crystal & symmetry & case & functional & result \\
\hline
Gd$_{4}$S$_{2}$Br$_{3}$ & Pnma & - & ML-DFT (r2SCAN) & optical reflectivity R at 633 nm 41.4 % \\
Hf$_{2}$MnRh & Fm-3m & - & ML-DFT (r2SCAN) & ε$_{2}$ at 5 eV excluding the intraband (Drude) term 12.1 \\
Pd3AlPb2 & Imm2 & - & ML-DFT (r2SCAN) & estimated E$_{g}$^SOC 0.00 eV \\
BaMgCu$_{4}$Al$_{2}$ & Imm2 & - & ML-DFT (r2SCAN) & reflectivity at the dip wavelength 47.3 % \\
Li4Zn3S5 & I-4m2 & Cl on S's site & ML-r2SCAN, against HSE06's band edges & deepest defect level measured from the nearest band edge 0.58 eV \\
Zn$_{2}$Sn$_{3}$O$_{8}$ & P1 & - & ML-r2SCAN+U and HSE06 & maximum effective transverse piezoelectric stress constant of a clamped thin film 0.42 C m⁻² \\
Ni$_{3}$Pd & P2$_{1}$/m & - & ML-DFT (r2SCAN) & ε$_{2}$ at 1.5 eV excluding the intraband (Drude) term 29.9 \\
Ni$_{2}$TiSi & P6$_{3}$/mmc & - & ML-DFT (r2SCAN) & ε$_{2}$ at 2 eV excluding the intraband (Drude) term 21.6 \\